Neural-network predictions for materials that may not exist (not calculations):

When TaZn$_{11}$Ga$_{2}$Co$_{4}$ (Fdd2, no. 43) is calculated with ML-DFT (r2SCAN), the rms Fermi velocity is 3.77 ×10⁵ m/s.
We ran ML-DFT (r2SCAN) on Ni$_{31}$Si (I4/mmm, no. 139) and found that its rms Fermi velocity is 3.05 ×10⁵ m/s.